Approximate values: calculated results with some random noise added.

Applied to Ni (111) on top of tungsten carbide-structured TaN (10−10), approximate r2SCAN+rVV10 gives the work of interfacial separation per unit area as 2.7 J/m².
When CuPd(110) on WC-ended W2C(110) (ζ-Fe2N structure) is treated with approximate r2SCAN+rVV10, the work of interfacial separation per unit area is 4.0 J/m².
The interface separation energy for P4/mbm Hf3Si2(100) on Pm-3m Sr3SnO(100), according to approximate r2SCAN+rVV10, is 2.27 J/m².
Within approximate r2SCAN+rVV10, the work of interfacial separation per unit area for Sb (0001) on top of C54-structured TiSi2 (111) comes to about 0.90 J/m².
If you need the interface separation energy for fcc Co (111) on a VH2 (111) substrate, approximate r2SCAN+rVV10 gives 3.4 J/m².
Modelling CrSb (10-10) on a Si3Ge (210) [diamond structure (310)] substrate (remark: this method failed a lab check: work of separation) with approximate r2SCAN+rVV10, one finds that the interface separation energy is about 2.1 J/m².
The interface separation energy that approximate r2SCAN+rVV10 assigns to TaB2 (10-11) on a HfB2 (10-11) substrate is about 5.51 J/m².
If approximate r2SCAN+rVV10 is used for 4H SiC (10-10) on a SiSe2 (100) substrate, the resulting interface separation energy is 0.20 J/m².
Using approximate r2SCAN+rVV10, we find that the interface separation energy for cubic CdS (111)A on an Ag2BaSnSe4 (010) substrate is about 0.8 J/m².
The approximate r2SCAN+rVV10 value of the interface separation energy for GeSe (100) on a ScAlN2 (100) [wurtzite (11-20)] substrate is about 1.4 J/m².
Question: For Co2B (110) on an InN (0001)A substrate (remark: this method failed a lab check: work of separation), what is the interface separation energy in approximate r2SCAN+rVV10? Answer: about 3.22 J/m².
Going by approximate r2SCAN+rVV10, the interface separation energy for SrO (100) on an AlSb (110) substrate should be 0.52 J/m².
If approximate r2SCAN+rVV10 is used for P63/mmc Mg(10-11) on P21/m HfS3(001) (remark: this method failed a lab check: work of separation), the resulting interface separation energy is about 0.98 J/m².
For the interface separation energy for InGaAs2 (112) [zincblende (110)] on a Pb2O3 (10-1) substrate, the approximate r2SCAN+rVV10 value is 1.5 J/m².
Applied to Ir (001) on top of CoSi (001) (remark: this method failed its lab check), approximate r2SCAN+rVV10 gives the work of interfacial separation per unit area as about 5.25 J/m².
Note on P63/mmc Er(10-10) on Pm-3n Nb3Sn(100): interface separation energy with approximate r2SCAN+rVV10 is about 3.3 J/m².
Method: approximate r2SCAN+rVV10; property: interface separation energy; structure: Bi (0001) on a FePt (101) substrate; value: 1.46 J/m².
